Surrogate-model predictions

According to surrogate HSE06, a nearest-neighbor pair of a F interstitial and La at a Hf site in monoclinic HfO2 [P21/c] (remark: shallow levels aren't counted) has a transition level below conduction band (0/-2) of 4 eV.